Machine-learning estimates, not calculations

At the surrogate r2SCAN+rVV10 level, cubic BP(110) grown on orthorhombic SrCaSi(100) shows an ideal work of separation of 1.11 J/m².
At the surrogate r2SCAN+rVV10 level, 1T-PtTe$_2$(0001) grown on rhombohedral UO$_2$F$_2$(0001) (remark: this method failed a lab check: work of separation) shows an ideal work of separation of 0.29 J/m².
According to surrogate r2SCAN+rVV10, fcc Pt(110) grown on orthorhombic CrB(111) has an ideal work of separation of 4.36 J/m².
According to surrogate r2SCAN+rVV10, P-62m Pd2Si(0001) on Pnma SrZnO2(001) (remark: this method failed a lab check: work of separation) has an ideal work of separation of 1.75 J/m².
At the surrogate r2SCAN+rVV10 level, trigonal Sb$_2$Te(0001) grown on c-BN(100) (remark: this method failed a lab check: work of separation) shows an ideal work of separation of 0.59 J/m².
At the surrogate r2SCAN+rVV10 level, bcc W(110) grown on hexagonal Pt$_2$Si$_3$(0001) shows an ideal work of separation of 3.97 J/m².
According to surrogate r2SCAN+rVV10, F-43m CuI(110) on I4/m Ba2CaWO6(110) has an ideal work of separation of 0.55 J/m².
At the surrogate r2SCAN+rVV10 level, rock-salt InTe(111) grown on tetragonal Dy$_2$O$_2$Te(103) (remark: this method failed a lab check: work of separation) shows an ideal work of separation of 0.64 J/m².
According to surrogate r2SCAN+rVV10, tetragonal MnPd(001) grown on tetragonal ZrO$_2$(100) (remark: this method failed a lab check: work of separation) has an ideal work of separation of 1.63 J/m².
According to surrogate r2SCAN+rVV10, tetragonal AlInP$_2$(112) [zincblende (110)] grown on fluorite-type HgF$_2$(110) has an ideal work of separation of 2.7 J/m².
According to surrogate r2SCAN+rVV10, fcc Cu(111) grown on CsCl-type TbZn(110) has an ideal work of separation of 2.77 J/m².
At the surrogate r2SCAN+rVV10 level, Pm-3m TbMg(110) on Fdd2 Y3Ge5(001) shows an ideal work of separation of 2.03 J/m².
According to surrogate r2SCAN+rVV10, a film of Tl(0001) on CaO(110) (remark: this method failed a lab check: a work of adhesion's change between two substrates) has an ideal work of separation of 0.9 J/m².
At the surrogate r2SCAN+rVV10 level, Im-3m K(110) on Fd-3m La2Zr2O7(110) (remark: this method failed a lab check: work of separation) shows an ideal work of separation of 0.34 J/m².
According to surrogate r2SCAN+rVV10, β-Ta$_2$N(0001) grown on trigonal CaZn$_2$As$_2$(0001) (remark: this method failed a lab check: work of separation) has an ideal work of separation of 2.59 J/m².
According to surrogate r2SCAN+rVV10, NiAs-type RhTe(10$\bar{1}$0) grown on cubic Ca$_3$SnO(100) (remark: this method failed a lab check: work of separation) has an ideal work of separation of 1.06 J/m².
At the surrogate r2SCAN+rVV10 level, tetragonal Sn(110) grown on orthorhombic FeP$_2$(010) (remark: this method failed a lab check: work of separation) shows an ideal work of separation of 1.46 J/m².
At the surrogate r2SCAN+rVV10 level, hexagonal Hf(10$\bar{1}$0) grown on cubic Ar(111) (remark: this method failed a lab check: work of separation) shows an ideal work of separation of 0.19 J/m².
According to surrogate r2SCAN+rVV10, tetragonal Hf$_3$Ge$_2$(110) grown on WC-type MoP(10$\bar{1}$1) has an ideal work of separation of 3.65 J/m².
According to surrogate r2SCAN+rVV10, hexagonal Mo$_2$GaC(10$\bar{1}$2) grown on bcc Cr(100) has an ideal work of separation of 4.05 J/m².
According to surrogate r2SCAN+rVV10, orthorhombic ScSi(010) grown on orthorhombic Ba$_2$ZnBi$_2$(011) (remark: this method failed a lab check: work of separation) has an ideal work of separation of 1.03 J/m².
According to surrogate r2SCAN+rVV10, chalcopyrite CuBS$_2$(110) grown on rock-salt LiH(100) has an ideal work of separation of 0.37 J/m².
According to surrogate r2SCAN+rVV10, Imm2 Cu2SnTe3(101) on P6/mmm Li3N(11-20) (remark: this method failed a lab check: work of separation) has an ideal work of separation of 1.37 J/m².
At the surrogate r2SCAN+rVV10 level, tetragonal ZnGeP$_2$(110) grown on rhombohedral RbHoO$_2$(10$\bar{1}$4) shows an ideal work of separation of 0.64 J/m².